Estimates, from a fitted model

Columns: ML-estimated Debye temperature [K]; ML-estimated bulk modulus B [GPa]
Mg2VBRu2, 410, 150
La-Cu-Ni-Ga compound LaCu0.9Ni0.1Ga3, 330, 80
cadmium sulfide Cd2S, 190, 49
thulium rhodium germanide TmRhGe2, 270, 120
GePd0.0864Rh0.9936, 350, 170
cesium nickel ruthenium bromide Cs4Ni2RuBr11, 120, 15
Ti(MoS4)2, 250, 24
Ag3Cu2O6Sb, 260, 100
Si6Pt3Au, 300, 170
Cu0.03TaS1.5Te0.5, 200, 55
DyB2Pt2C, 340, 220
ZrCoGe, 410, 160
zirconium tungsten silicide ZrWSi, 410, 190
manganese vanadium iridium boride Mn2.021V0.129Ir5B2, 300, 270
chromium antimonide Cr2Sb, 310, 90
ScCo2B2C, 580, 210
CaPrPb, 190, 46
LuCrGe3, 270, 100
TiOs2, 360, 300
YAsCu4, 310, 110
silver selenide AgSe2, 190, 56
Ba-Ru compound BaRu2, 160, 90
Cu-Sn-Pd-Au compound Cu0.12Sn0.848Pd2.672Au0.36 (Pm-3m, #221), 250, 150
Ge2NiO6Sr, 440, 110
magnesium manganese nitride MgMn3N, 460, 120
Be6Sb2Se12Zn3, 270, 51
Pr-Ag-Cd compound Pr2AgCd5, 200, 59
BaK2O2, 270, 40
samarium nickel arsenide SmNiAs, 300, 100
MnGe0.16Ga3.84, 370, 80
cesium silver boride CsAgB2, 190, 26
Ta-Mo compound TaMo2, 360, 260